| Compound | Space group | Functional | Result |
|---|---|---|---|
| Ge5Bi6S4 | Amm2 | ML-r2SCAN+rVV10, from the Fermi surface | average plasma frequency 2.52 eV |
| Rh6Pt2VSc6Zr3 | P4/nmm | ML-r2SCAN | bare plasma frequency ωpl 3.22 eV |
| Ni10SrSi2 | P6/mmm | ML-r2SCAN | bare plasma frequency ωpl 3.09 eV |
| LaPu2UNb5O15 | Cm | ML-r2SCAN | bare plasma frequency ωpl 0.64 eV |
| Cu4CoNb6 | Cmcm | ML-r2SCAN | bare plasma frequency ωpl 3.11 eV |
| Pt8Cu3Li3Ba4 | Cmcm | ML-r2SCAN | bare plasma frequency ωpl 2.44 eV |
| AgZr6Ge2 | P-62m | ML-r2SCAN | bare plasma frequency ωpl 3.08 eV |
| TiMg3La | P2_1/m | ML-r2SCAN | bare plasma frequency ωpl 2.06 eV |